Estimates, from a fitted model

The room-temperature ML-estimated elastic constant C44 of Ba3N2 comes to 6.3 GPa.